Surrogate-model predictions

Formula & Symmetry & Case & Theory & Result \\
\hline
wurtzite AlN & P63mc & As at a N site paired with the Al vacancy & ML-predicted HSE06 & binding energy (positive if they attract) (between neutral defects) 4.35 eV \\
fluorite CaF2 & - & P-on-F substitution paired with Cd at a site normally held by Ca at nearest-neighbour distance & surrogate HSE06 & binding energy of the complex formed via Cd_Ca(0) + P_F(+4) → Cd_Ca–P_F(+4) 1.45 eV \\